Learned estimates of DFT results for known or invented materials.

InYSe3 (space group P6_1) was studied in ML-r²SCAN+rVV10 shifted to the HSE06 gap, where its n (E ∥ c, λ = 589 nm) equals 2.88.
Cu2Rh5InZn2 (space group P4/mbm) was studied in ML-DFT-r2SCAN, where its imaginary part of the dielectric constant due to interband transitions at 1.25 eV equals 23.8.
Within ML-DFT-r2SCAN, CoNiAu2 (space group P4/mmm) is found to have a volume-normalised absorption cross-section of a small spherical particle in water over 400–700 nm of 17.9 μm²/μm³.
Within ML-r²SCAN+rVV10 with HSE06 band edges, Ru (10-10) deposited on Rb2S5 (001) (remark: this method failed a lab check) is found to have a Schottky barrier height for holes of 1.08 eV.
ScNiSn (space group P4/mbm) was studied in ML-DFT-r2SCAN, where its smallest principal plasma frequency equals 2.12 eV.
Within ML-r²SCAN+rVV10 and r²SCAN, ZnCd3Se4 (space group Cc) is found to have a maximum d_33 over all directions of 5.1 pC/N.
Within ML-DFT-r2SCAN, Sc4ZnN2 (space group Cmcm) is found to have a volume-normalised absorption cross-section of a small spherical particle in water over 400–700 nm of 18.7 μm²/μm³.
BaCaZnS3 (space group Cmcm) was studied in ML-DFT-r2SCAN, where its maximum polar-mode LO frequency ω_LO equals 345 1/cm.
Within ML-r²SCAN+rVV10 and r²SCAN, Ba3Sn2As4 (space group C2/c) is found to have an infrared intensity I_IR of the strongest IR-active phonon of 417 km/mol.
Tb2VO5 (space group P-1) was studied in ML-r²SCAN+U shifted to the HSE06 gap, where its birefringence in the long-wavelength limit equals 0.101.
Within ML-DFT-r2SCAN, K3Sn3AsSeO6 (space group R3c) is found to have a hole effective mass along the c axis of 2.43 m₀.
Within ML-DFT-r2SCAN, CaIn2Ga (space group I4/mmm) is found to have a C11 of 74 GPa.